ML estimates for materials that may not exist (not simulated directly).

Calculations on Fm-3m CdF2(110) on Pm-3m TlBr(110) with ML-r2SCAN+rVV10 (remark: this method failed a lab check) yield a work of separation per unit area of 0.65 J m⁻².

With ML-r2SCAN, we obtain for MoAlSbO6 (space group P-31c, no. 163) a m_e* of 4.7 m0.

Calculations on a (031)-oriented La2NI2F surface (space group Ibam, no. 72) with ML-r2SCAN+rVV10 yield an E_surf of 0.41 J m⁻².

With ML-r2SCAN, we obtain for Pt3Sc2 (space group Fdd2, no. 43) an incompressibility of 153 GPa.

With ML-r2SCAN with HSE06 band edges, we obtain for Ag(Ga) in AlGaAg2O4 (space group P-3m1, no. 164) (remark: further charges may be stable) a (+/0) defect level above the top of the valence band of 0.62 eV.

With ML-r2SCAN with HSE06 band edges, we obtain for 6H-SiC (000-1) contacted by YZn (remark: this method failed a lab check) an E_c − E_F at the interface of 1.87 eV.

Calculations on Pb2Pa2O7 (space group Fd-3m) with ML-r2SCAN yield an ion-clamped dielectric constant (r²SCAN) of 5.48.

Calculations on the a-Nb0.9In0.1O2.4–In2AsP interface with ML-r2SCAN with hybrid band edges (remark: a learned potential made the glass; this method failed a lab check) yield a conduction band offset (CBO, barrier for electrons) of 1.62 eV.

With ML-r2SCAN, we obtain for Al2BaTeO6 (space group P4/mmm, no. 123) an ion-clamped dielectric constant (r²SCAN) of 4.13.

With ML-r2SCAN, we obtain for the Tl impurity in Ti at T = 400 K an intergranular segregation free energy of -0.35 eV.

With ML-r2SCAN+rVV10 with HSE06 band edges, we obtain for monolayer germanium monosulfide on an iridium oxide (110) electrode (remark: this method failed a lab check) an E_c − E_F at the interface of 1.40 eV.

Calculations on the I impurity in Ag at T = 700 K with ML-r2SCAN yield an intergranular segregation free energy of -0.61 eV.

Calculations on the thallium (0001)/orthorhombic perovskite-structured strontium hafnate (001) interface with ML-r2SCAN+rVV10 (remark: this method failed a lab check) yield an interface separation energy of 0.60 J m⁻².

Calculations on amorphous Ge0.09Si0.17Te0.74 with ML-r2SCAN+D3 (remark: a learned potential made the glass) yield an energy of formation (E_form) of 0.06 eV atom⁻¹.

Calculations on TiGa8Re7Si7Au (space group P212121) with ML-r2SCAN yield an average linear thermal expansion coefficient at room temperature of 7.6 ppm/K.

Calculations on Pd3MgP (space group P2_1/c, no. 14) with ML-PBEsol + SOC yield a room-temperature resistivity of 51 μΩ cm.